Machine-learning estimates, not calculations

| Crystal | Symmetry | Case | Method | Result |
|---|---|---|---|---|
| SnO | P4/nmm | Ta migration by the interstitial mechanism, tetragonal, charge +1 | ML-predicted r2SCAN | migration barrier 1.26 eV |
| Ni | Fm-3m | P on Ni moving with a neighbouring V_Ni, fcc | estimated r2SCAN | migration barrier 1.16 eV |
| InGaAs2 | P-4m2 | interstitial Ni atom with charge +2, ordered zinc-blende | ML-estimated r2SCAN | migration barrier 0.54 eV |
| HfO2 | - | mobile interstitial Pd in charge state +2, polar orthorhombic | ML-r2SCAN | migration energy 2.23 eV |